Output of a DFT surrogate for materials that may not exist (not first-principles results)

Task: estimate the ML-DFT-r2SCAN result for Be5Au on an AlGaN2(10-10) substrate.
Answer: interface energy -0.2 J/m²

Task: estimate the ML-DFT-r2SCAN result for Ca2Ge (space group Fm-3m).
Answer: mean electron mass 0.5 m_e

Q: What does ML-r2SCAN+rVV10 give for P63/mmc Hf(0001) on P31c Si3N4(10-10) (remark: this method failed a lab check)?
A: The work of separation is 4.0 J/m².

Task: estimate the ML-DFT-HSE06 result for TaReSi4 (space group F222, no. 22).
Answer: estimated band gap 0.1 eV